ML estimates for known or invented materials (not first-principles results):

Within ML-r2SCAN meta-GGA, intermetallic Ni$_6$RuIr (space group Fmmm, orthorhombic) is found to have a current spin polarisation P of 24 %.